# ML estimates for materials that may not exist (not calculations)

## CdInGeP3 (Cm), Ta on Cd's site
ML-r2SCAN+rVV10 with HSE06 band edges results
remark: further charges may be stable
charge-state transition level (1+/0) under the CBM: 0.1 eV

## AlAcLi₂S₄ (Ama2), Li self-interstitial (Liᵢ)
ML-r2SCAN with HSE06 band edges results
remark: further charges may be stable
charge-state transition level (1+/0) under the CBM: 0.1 eV

## LaP (F-43m), O on P's site
ML-HSE06 hybrid DFT results
remark: further charges may be stable
charge-state transition level (1+/0) under the CBM: 0.2 eV

## Cd₂Be₄Se₃S₃ (P3m1), substitutional Tb on the Cd site (Tb_Cd)
ML-r2SCAN with HSE06 band edges results
remark: further charges may be stable; 4f levels left out
charge-state transition level (1+/0) under the CBM: 0.3 eV

## W₄La₃O₁₆F (P1̄), O-on-F antisite defect (O_F)
ML-r2SCAN with HSE06 band edges results
remark: further charges may be stable
charge-state transition level (1+/0) under the CBM: 4.3 eV

## AlCdCuTe₃ (Cm), substitutional Mg on the Cu site (Mg_Cu)
ML-r2SCAN+rVV10 with HSE06 band edges results
remark: further charges may be stable
charge-state transition level (1+/0) under the CBM: 0.0 eV

## Cu2HgGeS4 (Pmn21), Pm on Ge's site
ML-HSE06 hybrid DFT results
remark: further charges may be stable; 4f levels left out
charge-state transition level (1+/0) under the CBM: 1.0 eV

## Y2Mo3O12 (Pba2), N on O's site
ML-r2SCAN with HSE06 band edges results
remark: further charges may be stable
charge-state transition level (1+/0) under the CBM: 3.7 eV

## GeS₂ (Fdd2), substitutional N on the S site (N_S)
ML-r2SCAN+rVV10 with HSE06 band edges results
remark: further charges may be stable
charge-state transition level (1+/0) under the CBM: 2.8 eV

## Cu₂BaSiSeS₃ (P1), substitutional In on the Cu site (In_Cu)
ML-DD-RSH-CAM results
remark: further charges may be stable
charge-state transition level (1+/0) under the CBM: 1.6 eV

## As₂S₃ (P2₁/c), substitutional Se on the As site (Se_As)
ML-r2SCAN+rVV10 with HSE06 band edges results
remark: further charges may be stable
charge-state transition level (1+/0) under the CBM: 1.4 eV

## rhombohedral AlPrO₃, Al vacancy (V_Al)
ML-HSE06 hybrid DFT results
remark: further charges may be stable; 4f levels left out
charge-state transition level (1+/0) under the CBM: 4.7 eV